# Values estimated by a neural network for known or invented materials (not calculations)

ML-DFT (r2SCAN) run on K2Zr(BrO3)6 (R-3, rhombohedral) finished: vibrational free energy (50 K) = 64.1 meV/atom
ML-DFT (r2SCAN) run on Y3In5SeO14 (P21/c) finished: vibrational free energy (50 K) = 60.2 meV/atom
ML-r²SCAN+U run on Ba3MnSb2O9 (C2/c, monoclinic) finished: vibrational free energy (50 K) = 54.2 meV/atom
ML-DFT (r2SCAN) run on Mn2Re2C5 (P1, triclinic) finished: vibrational free energy (50 K) = 86.1 meV/atom
ML-DFT (r2SCAN) run on LaPdZrS3 (Cmcm, orthorhombic) finished: vibrational free energy (50 K) = 33.1 meV/atom
ML-DFT (r2SCAN) run on NiAlCr4S8 (F-43m) finished: vibrational free energy (50 K) = 48.7 meV/atom
ML-r²SCAN+U run on Sr3Ti2GeO9 (P-3m1, trigonal) finished: vibrational free energy (50 K) = 61.9 meV/atom
ML-DFT (r2SCAN) run on La4N2S3 (C2/c, monoclinic) finished: vibrational free energy (50 K) = 38.6 meV/atom
ML-DFT (r2SCAN) run on Zr3In2Cu2Si2 (Fmmm, orthorhombic) finished: vibrational free energy (50 K) = 33.6 meV/atom
ML-DFT (r2SCAN) run on Sc4As3Se (Cmmm) finished: vibrational free energy (50 K) = 33.8 meV/atom
ML-DFT (r2SCAN) run on Ta5Be3Re3Ni9 (Immm, orthorhombic) finished: vibrational free energy (50 K) = 42.4 meV/atom
ML-r²SCAN+rVV10 run on Li3Sr3InN4 (P63mc) finished: vibrational free energy (50 K) = 54.8 meV/atom
ML-DFT (r2SCAN) run on BeB2C2 (Pmmn) finished: vibrational free energy (50 K) = 136.8 meV/atom
ML-r²SCAN+rVV10 run on Ag2MnSnTe4 (Pmn2_1, orthorhombic) finished: vibrational free energy (50 K) = 17.2 meV/atom
ML-r²SCAN+rVV10 run on ZrTi3Al10S9 (Cmmm) finished: vibrational free energy (50 K) = 49.5 meV/atom
ML-r²SCAN+U run on Ta4FeSbPt2O12 (P-1, triclinic) finished: vibrational free energy (50 K) = 62.3 meV/atom